A fitted model's guesses for possibly hypothetical materials

SnSeS in #156, Vac_Sn, in the growth that favours it most / ML-r2SCAN+rVV10 with HSE06 band edges (remark: further charges may be stable) / E_f(q = 0, E_F = E_VBM) 1.72 eV
BaCa2(AsO4)2 in #14, Ba_Ca, in the growth that favours it most / ML-r2SCAN with HSE06 band edges (remark: further charges may be stable) / E_f(q = 0, E_F = E_VBM) 0.33 eV
Sr2La2PClO7 in #57, Mn_P, in the growth that favours it most / ML-r2SCAN with HSE06 band edges (remark: further charges may be stable) / E_f(q = 0, E_F = E_VBM) 0.94 eV
TlTmTe2 in R-3m, F on Te's site, in the growth that favours it most / ML-r2SCAN with HSE06 band edges (remark: further charges may be stable) / E_f(q = 0, E_F = E_VBM) 2.19 eV
Al2Mo3O12 in Pbcn, Mn on Mo's site, in the growth that favours it most / ML-r2SCAN with HSE06 band edges (remark: further charges may be stable) / E_f(q = 0, E_F = E_VBM) 2.74 eV
SrMg3TiN4 in I41/a, C on N's site, in the growth that favours it most / ML-r2SCAN with HSE06 band edges (remark: further charges may be stable) / E_f(q = 0, E_F = E_VBM) 1.82 eV
CuAl3As2Se2 in #115, W_Al, in the growth that favours it most / ML-r2SCAN with HSE06 band edges (remark: further charges may be stable) / E_f(q = 0, E_F = E_VBM) 2.58 eV
Ge3ZnSnS2 in R-3m, Zn vacancy, in the growth that favours it most / ML-r2SCAN with HSE06 band edges (remark: further charges may be stable) / E_f(q = 0, E_F = E_VBM) 1.02 eV
HgZnTe2 in #33, Li_Hg, in the growth that favours it most / ML-r2SCAN+rVV10 with HSE06 band edges (remark: further charges may be stable) / E_f(q = 0, E_F = E_VBM) 0.56 eV
Cd2TeSe in P-4m2, Ni on Cd's site, in the growth that favours it most / ML-r2SCAN+rVV10 with HSE06 band edges (remark: further charges may be stable) / E_f(q = 0, E_F = E_VBM) 0.72 eV
La2Ir2O7 in #12, Cl_O, in the growth that favours it most / ML-r2SCAN with HSE06 band edges (remark: further charges may be stable) / E_f(q = 0, E_F = E_VBM) 2.20 eV
SrMg2Bi2 in #164, Sn_Bi, in the growth that favours it most / ML-r2SCAN+rVV10 with HSE06 band edges (remark: further charges may be stable) / E_f(q = 0, E_F = E_VBM) 0.70 eV